# Machine-learning estimates for known or invented materials (not simulated directly)

Crystal, Symmetry, System, Theory, Remark, Result
monoclinic HfO2(11-1) grown on hexagonal InGaO3(0001), -, -, ML-r2SCAN+rVV10 with HSE06 band edges, -, CBM of HfO2 relative to InGaO3 2.79 eV
Nb2C(01−11) (anti-CdI2 structure) with an Ag(001) overlayer, -, -, ML-r2SCAN+rVV10, -, vertical distance across the interface 2.21 Å
MnSc2Se4 (manganese scandium selenide), No. 121, at 300 K, ML-r2SCAN+rVV10, -, frequency ω at which the normalized cumulative κ_L reaches 50% 37.9 cm^-1
Ba2Mn, Immm, -, ML-DFT (r2SCAN), -, elastic modulus (E) 16.5 GPa
EuTiS3 (europium titanium sulfide), No. 140, -, ML-DFT (r2SCAN), -, optical reflectivity R at 450 nm 33.5 %
Mg-Cu-Au-Ga compound MgCuAu4Ga2, No. 166, -, ML-DFT (r2SCAN), -, mass per unit volume 13.0 g/cm³
orthorhombic FeAl6(111) on top of tetragonal NbSi2(110), -, -, ML-r2SCAN+rVV10, -, ΔΦ (FeAl6 relative to NbSi2) 0.23 eV
Li3Pd4Sb (lithium palladium antimonide), No. 229, -, ML-r2SCAN+rVV10, -, volume-normalised absorption cross-section of a small spherical particle in water over 400–700 nm 26.5 μm²/μm³
Ta3Fe3Co3Si8Mo3Os2, Pmn21, -, ML-r2SCAN+rVV10, -, bandwidth of hyperbolic dispersion 0.000 eV
amorphous Si0.58Ba0.25Zr0.17O1.75, -, -, ML-r2SCAN+rVV10, a learned potential made the glass, average bond distance 2.158 Å
O14H26N4, P-1, -, ML-r2SCAN+rVV10 shifted to the HSE06 gap, -, estimated onset energy in excess of the band gap E_g 0.221 eV
Hf-Mn-Ni compound Hf3Mn2Ni, No. 123, -, ML-DFT (r2SCAN), -, DOS at E_F with SOC 0.465 per eV per atom
Ag2CdGeO4, I-42m, -, ML-DFT (r2SCAN), -, effective mass of the hole polaron 3.26 m₀
CuMgSi3N5, No. 9, -, ML-r2SCAN+rVV10, -, single-crystal elastic constant C66 108.7 GPa
LiMgNiFeO4, I-4m2, -, ML-r2SCAN+U, -, pressure derivative of the band gap -8 meV/GPa
Ba2MgIrO6, P21/c, -, ML-DFT (r2SCAN), -, "κ_L,min 1.14 W m⁻¹ K⁻¹"